| formula | space group | functional | remark | estimated direct band gap [eV] |
|---|---|---|---|---|
| C5H8ClN5O6 | P-1 | ML-hybrid DFT (HSE06) | - | 3.8 |
| Li2Be3Ge3O10 | P2/c | ML-r2SCAN+U | - | 4.7 |
| SnGeS4 | I-4 | ML-hybrid DFT (HSE06) | - | 3.1 |
| Cs2ScPu3O12 | R-3m | ML-GW (G0W0@r2SCAN) | - | 2.0 |
| NaKPtSe2 | Imm2 | ML-hybrid DFT (HSE06) | - | 2.5 |
| SrCa2BiAs | P4/mmm | ML-DFT (r2SCAN) | - | 0.4 |
| La2Te3 | R-3m | ML-hybrid DFT (HSE06) | - | 2.3 |
| NiCoVO5 | P2_1/c | ML-r2SCAN+U+rVV10 | - | 1.9 |
| GdNiPr5O10 | P2_1/c | ML-hybrid DFT (HSE06) | 4f levels left out | 4.5 |
| CeMn4O10 | I4/mmm | ML-hybrid DFT (HSE06) | - | 2.6 |
| LaWO4Cl | C2/m | ML-DFT (r2SCAN) | - | 4.0 |
| LiSiSeS | P21/c | ML-hybrid DFT (HSE06) | - | 3.2 |
| MnFeSnF9 | P-1 | ML-r2SCAN+U | - | 1.6 |
| K3Ga2P3 | P2_1/m | ML-hybrid DFT (HSE06) | - | 2.2 |
| Cs4ZnAs2 | Pm-3n | ML-r2SCAN+rVV10 | - | 1.2 |
| C5H4ClN2O2Rh | P21/c | ML-r2SCAN+rVV10 | - | 1.8 |
| Zn7CdSi7Ag14S29 | I-42m | ML-hybrid DFT (HSE06) | - | 2.5 |
| Ca2Sc2O5Se2 | C2/m | ML-hybrid DFT (HSE06) | - | 2.0 |
| KLiTlCl3 | P2_1/m | ML-hybrid DFT (HSE06) | - | 4.9 |
| YLuZrCoO6 | P-1 | ML-r2SCAN+U | - | 3.5 |
| LiTiVO4 | Imma | ML-r2SCAN+U | - | 1.1 |
| Sr4NiO8 | Cmmm | ML-r2SCAN+U | - | 0.6 |
| Mg12Si3O16(OH)4 | P42/n | ML-DFT (PBEsol) | - | 4.8 |
| LaPO3 | P2_1/c | ML-DFT (r2SCAN) | - | 3.9 |